Surrogate-model predictions

According to ML-estimated HSE06, the Be_Zr-Mn_Zr complex in HfZrO4 (Pc) (an ordered alloy) has a stabilization energy of the pair in Be_Zr(-2) + Mn_Zr(-1) → Be_Zr–Mn_Zr(-3) of 0.06 eV.
At the surrogate HSE06 level, a Ga_C substitution paired with the C vacancy in diamond (C) shows a binding energy (attraction positive) for Ga_C(-1) + v_C(0) → Ga_C–v_C(-1) of 7.09 eV.
According to estimated HSE06 hybrid DFT, interstitial vanadium (V, which isn't a vacancy) next to interstitial Zr in monoclinic ZrO2 (P21/c) has a pair binding energy for (vanadium$_\text{i}$-Zr$_\text{i}$)$^{+3}$ from vanadium$_\text{i}^{+1}$ + Zr$_\text{i}^{+2}$ (energy released on pairing) of 0.5 eV.
According to ML-estimated HSE06, Ni at a site normally held by Ga in the first coordination shell of Ni at an interstitial site in beta-Ga2O3 (C2/m) has a neutral-state association energy of 2.69 eV.
At the ML-predicted HSE06 level, a W atom occupying a Hf site next to a Cu atom at an interstitial site in monoclinic HfO2 (P21/c) shows a fixed-charge binding energy for W_Hf(+1) + Cu_i(+1) → W_Hf–Cu_i(+2) of 0.16 eV.
According to ML-estimated HSE06, the Zr_Al-Ni_i pair in corundum (Al2O3) has a defect-pair binding energy for Zr_Al(0) + Ni_i(0) → Zr_Al–Ni_i(0) of 0.89 eV.
At the surrogate HSE06 level, Mg on Si's site next to a vacancy of Si in α-quartz SiO2 shows a pair binding energy at total charge +1 of 3.46 eV.
At the estimated HSE06 level, a C_Ga substitution next to Cl replacing an As atom in zinc-blende GaAs shows a binding energy when E_F lies at the conduction band's bottom of 1.54 eV.
According to estimated HSE06, a nearest-neighbor pair of a C atom at an interstitial site and a S atom occupying a N site in wurtzite AlN has an energy gain upon S_N(+1) + C_i(+1) → S_N–C_i(+2) of -0.67 eV.
According to ML-predicted HSE06, one Li atom in place of a host Ga atom in the first coordination shell of Ca on the Ga sublattice in zinc-blende GaP (F-43m) has a binding energy with pair and constituents neutral of 0.62 eV.
According to ML-predicted HSE06, Be on Ga's site next to interstitial N in wurtzite GaN has a binding energy with pair and constituents neutral of 3.18 eV.
According to estimated HSE06, substitutional Ag on the Si site paired with one Ag atom in place of a host Si atom at nearest-neighbour distance in silicon has a E_B (neutral) of 1.71 eV.
At the ML-HSE06 level, a complex of substitutional Cd on the Zn sublattice and a H_i interstitial in zincite (ZnO) shows a binding energy (positive if they attract) (Fermi level at the valence band's top) of -0.07 eV.
At the estimated HSE06 level, a complex of Sb in place of one Si atom and interstitial Ge in SiGe, ordered as zinc blende (the real alloy is random) shows a reaction energy gain for Sb_Si(+1) + Ge_i(+2) → Sb_Si–Ge_i(+3) of -0.65 eV.
At the ML-estimated HSE06 level, a nearest-neighbor pair of interstitial C and F at a C site in 4H-SiC shows a binding energy (positive if they attract) (F_C(+1) + C_i(+1) → F_C–C_i(+2)) of 2.88 eV.
At the ML-estimated HSE06 level, the K interstitial immediately neighbouring an extra Ni atom between lattice sites in rutile SnO2 shows a stabilization energy of the pair in K_i(+1) + Ni_i(+1) → K_i–Ni_i(+2) of -0.29 eV.
At the surrogate HSE06 level, a complex of a Be atom occupying a Mg site and Se in place of one O atom in rock-salt MgO shows a complex binding energy for total charge +2 of 1.65 eV.
At the ML-predicted HSE06 level, Ga on S's site next to O on S's site in tungstenite (WS2) (P63/mmc) shows a defect-pair binding energy for Ga_S(0) + O_S(0) → Ga_S–O_S(0) of 0.31 eV.
According to surrogate HSE06, the 1NN complex of an extra C atom between lattice sites with Ti on the B sublattice in h-BN (P63/mmc) has a Fermi-level-dependent binding energy at the conduction band's bottom of 1.24 eV.
According to surrogate HSE06, the As_O-C_i complex in hexagonal La2O3 has a binding energy (positive if they attract) (As_O(-1) + C_i(+2) → As_O–C_i(+1)) of 1.6 eV.
According to surrogate HSE06, substitutional In on the Ti sublattice paired with Si on the Ti site in tetragonal SrTiO3 has a binding energy (positive if they attract) (In_Ti(-1) + Si_Ti(0) → In_Ti–Si_Ti(-1)) of -0.05 eV.
At the ML-estimated HSE06 level, I on P's site next to Y on In's site in zinc-blende InP shows a complex binding energy for total charge 0 of 0.15 eV.
According to ML-HSE06, a nearest-neighbor pair of substitutional Te on the O sublattice and Mn in place of one Hf atom in hafnon, HfSiO4 has a binding energy (positive if they attract) (Mn_Hf(+1) + Te_O(+2) → Mn_Hf–Te_O(+3)) of 1.36 eV.
At the ML-estimated HSE06 level, a complex of one Sn atom in place of a host In atom and interstitial Be at nearest-neighbour separation in CuAu-I ordered InGaAs2 (an ordered alloy) shows a fixed-charge binding energy for Sn_In(+1) + Be_i(+2) → Sn_In–Be_i(+3) of -0.75 eV.